Q: What does ML-r2SCAN+rVV10 with HSE06 band edges give for F-43m GaN(100) on P21/m HfSe3(001)?
A: The VBO (GaN relative to HfSe$_{3}$) is -1.31 eV.

Q: What does ML-r2SCAN+rVV10 with HSE06 band edges give for Fm-3m BaO(100) on Cmc21 Bi2SiO5(110)?
A: The VBO (BaO relative to Bi$_{2}$SiO$_{5}$) is 1.00 eV.

Q: What does ML-r2SCAN+rVV10 with HSE06 band edges give for Pnma Rb2ZnCl4(001) on F-43m CdS(110)?
A: The VBO (Rb$_{2}$ZnCl$_{4}$ relative to CdS) is -1.75 eV.

Task: estimate the ML-r2SCAN+rVV10 with HSE06 band edges result for rhombohedral Ga$_{2}$O$_{3}$ (01$\bar{1}$2)/GeSe (100).
Answer: VBO (Ga$_{2}$O$_{3}$ relative to GeSe) -3.15 eV

Q: What does ML-r2SCAN+rVV10 with HSE06 band edges give for P4/nmm BiOI(001) on I-42m Zr3GeO8(001)?
A: The VBO (BiOI relative to Zr$_{3}$GeO$_{8}$) is 1.60 eV.

Task: estimate the ML-r2SCAN+rVV10 with HSE06 band edges result for Li$_{3}$Sb (111)/WS$_{2}$ (0001).
Answer: VBO (Li$_{3}$Sb relative to WS$_{2}$) 1.34 eV

Q: What does ML-r2SCAN+rVV10 with HSE06 band edges give for InVO$_{4}$ (001)/CeO$_{2}$ (110)?
A: The VBO (InVO$_{4}$ relative to CeO$_{2}$) is -0.20 eV.

Q: What does ML-r2SCAN+rVV10 with HSE06 band edges give for ZrS$_{2}$ (0001)/Lu$_{2}$Ti$_{2}$O$_{7}$ (110), coincidence cell 2?
A: The VBO (ZrS$_{2}$ relative to Lu$_{2}$Ti$_{2}$O$_{7}$) is 0.23 eV.

Q: What does ML-r2SCAN+rVV10 with HSE06 band edges give for P42/mnm GeO2(101) on Ia-3 Ho2O3(110) (remark: 4f levels left out)?
A: The VBO (GeO$_{2}$ relative to Ho$_{2}$O$_{3}$) is -0.44 eV.

Q: What does ML-r2SCAN+rVV10 with HSE06 band edges give for Fm-3m Xe(100) on I-42d CuGaS2(110)?
A: The VBO (Xe relative to CuGaS$_{2}$) is -2.24 eV.

Q: What does ML-r2SCAN+rVV10 with HSE06 band edges give for P63mc BeO(0001)A on Immm CsO(011)?
A: The VBO (BeO relative to CsO) is -5.21 eV.

Task: estimate the ML-r2SCAN+rVV10 with HSE06 band edges result for CaTiO$_{3}$ (010)/BaZrO$_{3}$ (100).
Answer: VBO (CaTiO$_{3}$ relative to BaZrO$_{3}$) -0.01 eV

Q: What does ML-r2SCAN+rVV10 with HSE06 band edges give for Fm-3m RbI(100) on I-42d CuInSe2(103)?
A: The VBO (RbI relative to CuInSe$_{2}$) is -1.45 eV.

Task: estimate the ML-r2SCAN+rVV10 with HSE06 band edges result for CaCd$_{2}$P$_{2}$ (10$\bar{1}$1)/RuAl$_{2}$ (001).
Answer: VBO (CaCd$_{2}$P$_{2}$ relative to RuAl$_{2}$) -0.92 eV

Q: What does ML-r2SCAN+rVV10 with HSE06 band edges give for AlGaN$_{2}$ (100) [wurtzite (11-20)]/CaIn$_{2}$P$_{2}$ (0001)?
A: The VBO (AlGaN$_{2}$ relative to CaIn$_{2}$P$_{2}$) is -2.35 eV.

Q: What does ML-r2SCAN+rVV10 with HSE06 band edges give for Fm-3m NaI(110) on Fm-3m MgO(100)?
A: The VBO (NaI relative to MgO) is 0.48 eV.